ML-r²SCAN+rVV10 with HSE06 band edges gives the orthorhombic BaPdS2 (110)/orthorhombic SrCaSn (101) interface a conduction offset (film less substrate) of -0.56 eV. ML-r²SCAN+rVV10 with HSE06 band edges gives the rock-salt MgO (100)/hexagonal LiO (0001) interface a conduction offset (film less substrate) of 1.50 eV. ML-r²SCAN+rVV10 with HSE06 band edges predicts that I4mm Pb2ZrTiO6(110) [perovskite (100)] on P2/c MgWO4(010) has a conduction offset (film less substrate) of 0.59 eV. ML-r²SCAN+rVV10 with HSE06 band edges predicts that the cubic Bi2Sn2O7 (110)/kesterite Cu2ZnSnS4 (001) interface, lattice match 2 has a conduction offset (film less substrate) of 0.11 eV. ML-r²SCAN+rVV10 with HSE06 band edges predicts that the P-AuBr (001)/trigonal Te (10-10) interface, lattice match 2 has a conduction offset (film less substrate) of 1.04 eV. ML-r²SCAN+rVV10 with HSE06 band edges predicts that P-3m1 Ge2Sb2Te5(0001) on F-43m GaP(111)B, fit 2 has a conduction offset (film less substrate) of -1.92 eV. ML-r²SCAN+rVV10 with HSE06 band edges gives the orthorhombic Gd3NbO7 (100)/rhombohedral CuRhO2 (10-14) interface (remark: 4f levels left out) a conduction offset (film less substrate) of 0.37 eV. ML-r²SCAN+rVV10 with HSE06 band edges predicts that the tetragonal SrHCl (101)/tetragonal ZnGeP2 (110) interface has a conduction offset (film less substrate) of 0.84 eV. ML-r²SCAN+rVV10 with HSE06 band edges predicts that the SiO2 (110) [I-42d]/cubic RbH (100) interface has a conduction offset (film less substrate) of -0.52 eV. ML-r²SCAN+rVV10 with HSE06 band edges gives the rhombohedral GeTe (11-20)/orthorhombic Si2N2O (110) interface a conduction offset (film less substrate) of -3.33 eV. ML-r²SCAN+rVV10 with HSE06 band edges predicts that Cc Cu2SiS3(010) on P-4m2 HgCdTe2(001) [zincblende (100)] has a conduction offset (film less substrate) of 1.62 eV. ML-r²SCAN+rVV10 with HSE06 band edges predicts that F-43m BP(110) on I-42d SiO2(001) has a conduction offset (film less substrate) of -2.04 eV. ML-r²SCAN+rVV10 with HSE06 band edges predicts that the cubic LiBr (100)/trigonal MgO2H2 (0001) interface has a conduction offset (film less substrate) of -1.31 eV. ML-r²SCAN+rVV10 with HSE06 band edges predicts that the rhombohedral NaNO3 (11-20)/kesterite Cu2ZnSnS4 (001) interface, lattice match 2 has a conduction offset (film less substrate) of 0.48 eV. ML-r²SCAN+rVV10 with HSE06 band edges gives Cmcm InPO4(011) on R-3 ZnPdF6(01-12) a conduction offset (film less substrate) of 2.10 eV. ML-r²SCAN+rVV10 with HSE06 band edges gives the monoclinic Bi2In4S9 (101)/rhombohedral NaErS2 (0001) interface (remark: 4f levels left out) a conduction offset (film less substrate) of -1.02 eV.